Machine-learning estimates, not calculations

ML-HSE06 run on diamond cubic Si in Fd-3m, nearest-neighbour pair of an extra O atom between lattice sites and a single Co interstitial finished: binding energy (positive if they attract) (Co_i(+1) + O_i(0) → Co_i–O_i(+1)) = 0.41 eV
ML-estimated HSE06 run on 4H-SiC, Mg in place of one C atom next to Si substituting for C (remark: shallow levels aren't counted) finished: thermodynamic charge transition level (+1/0) from the valence band = 1.11 eV
ML-predicted r2SCAN run on NiSi in Pnma, Mo(Si) diffusing via V(Si), orthorhombic finished: diffusion barrier = 1.76 eV
ML-predicted HSE06 run on α-quartz SiO2, Y at a Si site beside a P_Si substitution finished: fixed-charge binding energy (q = +2) = 0.11 eV
ML-estimated HSE06 run on 2H-WSe2, Ge substituting for W with a single Ba atom replacing W as its nearest neighbour finished: binding energy associated with Ba_W(+1) + Ge_W(0) → Ba_W–Ge_W(+1) = 0.83 eV
ML-HSE06 run on wurtzite AlN, B on Al's site next to W on Al's site finished: binding energy for E_F pinned at the valence band's top = -0.19 eV
ML-predicted HSE06 run on wurtzite GaN, O_N-Y_Ga complex finished: neutral-state association energy = 0.45 eV
ML-HSE06 run on beta-Si3N4, complex of As at a Si site and a Ta_Si substitution (remark: shallow levels aren't counted) finished: ε(0/-1) above the valence band maximum = 4.19 eV
surrogate HSE06 run on cubic BN, Y replacing a B atom paired with a Cu_i interstitial finished: binding energy at E_F = the conduction band's bottom = 1.17 eV
surrogate HSE06 run on rutile SnO2, chlorine on the oxygen site next to a Ni_i interstitial finished: neutral complex dissociation energy = 0.21 eV
ML-HSE06 run on wurtzite ZnO, nearest-neighbor pair of a H_i interstitial and a Cr atom at an interstitial site finished: binding energy (positive if they attract) (between neutral defects) = 0.46 eV
estimated r2SCAN run on zinc-blende ZnTe, He_int^+2 finished: migration barrier = 0.68 eV
surrogate HSE06 run on fluorite CeO2, complex of the O vacancy and a vacant O site (remark: shallow levels aren't counted) finished: position of the +2/+1 level above the VBM = 2.82 eV
surrogate HSE06 run on hafnon, HfSiO4, Y-on-Hf substitution immediately neighbouring Ge substituting for Hf finished: reaction energy gain for Ge_Hf(+1) + Y_Hf(-1) → Ge_Hf–Y_Hf(0) = 0.49 eV
ML-estimated HSE06 run on cubic Sc2O3, Hf occupying one Sc site with Se at a site normally held by O as its nearest neighbour (remark: shallow levels aren't counted) finished: transition level below conduction band (+5/+3) = 5.34 eV
ML-predicted HSE06 run on hexagonal La2O3, Be on La's site next to a vacancy of O (remark: shallow levels aren't counted) finished: transition level below conduction band (+3/+2) = 4.36 eV
ML-estimated HSE06 run on monoclinic ZrO2, nearest-neighbor pair of sodium in place of one zirconium atom and lutetium at a zirconium site finished: binding energy (Fermi level at the conduction band's bottom) = -0.47 eV
ML-predicted HSE06 run on zircon-type ZrSiO4, nearest-neighbour pair of the Co interstitial and Ag substituting for Zr (remark: shallow levels aren't counted) finished: ε(+2/+1) − E_V = 0.62 eV
surrogate r2SCAN run on HfO2 in P21/c, interstitially diffusing B [-1], monoclinic finished: migration barrier = 1.8 eV
estimated HSE06 run on tetragonal SrTiO3 in I4/mcm, O substituting for Sr paired with substitutional Zr on the Sr sublattice finished: complex binding energy with E_F at the conduction band's bottom = 0.62 eV
ML-HSE06 run on fluorite CaF2, As_Ca-F_Ca pair (remark: shallow levels aren't counted) finished: transition level above valence band (+4/+2) = 1.82 eV
ML-estimated HSE06 run on bixbyite Y2O3, F_O-Li_i pair finished: energy lowering upon pairing, F_O(-1) + Li_i(+1) → F_O–Li_i(0) = 0.64 eV
ML-predicted HSE06 run on SnO, mobile interstitial Pt in the 0 charge state, tetragonal finished: migration enthalpy = 0.86 eV
ML-estimated r2SCAN run on YOF, Bi interstitial in charge state +1, rhombohedral finished: activation energy for migration = 1.62 eV
surrogate HSE06 run on HfZrO4 in Pc, 1NN complex of the Sc_Zr substitutional defect with As occupying one O site, an ordered alloy finished: binding energy in the neutral charge state = 2.35 eV
ML-r2SCAN run on rock-salt TiC, substitutional Br on the Ti sublattice diffusing with a Ti vacancy finished: activation energy for migration = 5.01 eV
ML-r2SCAN run on rutile TiO2, Zn interstitial [0] finished: kinetic barrier to long-range diffusion = 0.8 eV
ML-estimated hybrid DFT (HSE06) run on carbon in Fd-3m, vanadium interstitial adjacent to a C self-interstitial finished: binding energy (positive if they attract) (between neutral defects) = 5.61 eV
ML-estimated r2SCAN run on rock-salt MgO, -1 state of vacancy-mediated Mn_Mg (V_Mg partner) finished: migration barrier = 2.27 eV
ML-r2SCAN run on zinc-blende GaAs, Sn interstitial carrying total charge +4 finished: activation energy for migration = 1.89 eV
surrogate HSE06 run on InGaZnO4 in P2/m, 1NN complex of one Ag atom in place of a host In atom with Al at a site normally held by In, an ordered alloy finished: charge-conserving binding energy for Ag_In(-1) + Al_In(0) → Ag_In–Al_In(-1) = 0.25 eV
surrogate HSE06 run on Cu2O in Pn-3m, complex of substitutional Sc on the Cu site and the Ag-on-Cu substitution at nearest-neighbour separation (remark: shallow levels aren't counted) finished: location of ε(+1/0) above the valence band edge = 1.6 eV